Neural-network predictions for real and hypothetical materials:

[ML-r2SCAN+rVV10] K(110) bonded to NbO(110) (remark: this method failed a lab check): W_sep = 1.04 J m⁻²
[ML-r2SCAN+rVV10 with HSE06 band edges] monolayer arsenene contacted by Co(10-10) (remark: this method failed a lab check): n-SBH = 0.82 eV
[ML-PBEsol] sodium bismuthide (No. 86): resistivity ρ at 300 K = 61 micro-ohm cm
[ML-HSE06] SrNp3V3O18 (No. 186): estimated Eg = 3.13 eV
[ML-r2SCAN and r2SCAN+rVV10] WP2Se7 (No. 5): electronic dielectric constant = 8.1
[ML-r2SCAN] Ti2V6Ni9Ge2Pd4 (Pmm2), (121) surface: work function = 4.58 eV
[ML-r2SCAN with HSE06 band edges] Ge(111)/MoN interface (remark: this method failed a lab check): n-SBH = 0.61 eV
[ML-r2SCAN] amorphous SiO2/HfO2 with an oxide layer of 50% Ga and 50% V (remark: a learned potential made the glass; this method failed a lab check; the HfO2 is largely crystalline): threshold-voltage change (ΔVTH) = -0.018 V